Estimates for ideal, clean interfaces

## Y(0001) on a La₂SiO₅(100) (X1 oxyorthosilicate structure) substrate
ML-estimated r2SCAN+rVV10 results
remark: this method failed a lab check: a work of adhesion's change between two substrates
W_sep: 1.4 J/m²

## MgTe₂O₅(001) [Pbcn] covered by ScS(100) [Fm-3m]
ML-estimated r2SCAN+rVV10 results
remark: this method failed a lab check: work of separation
W_sep: 0.5 J/m²

## Fm-3m TaC(100) on I4/mmm TiH2(112)
ML-estimated r2SCAN+rVV10 results
W_sep: 2.2 J/m²

## CoF₂(101) [P4₂/mnm] covered by Pd₂Si(11-21) [P-62m]
ML-estimated r2SCAN+rVV10 results
remark: this method failed a lab check: work of separation
W_sep: 0.9 J/m²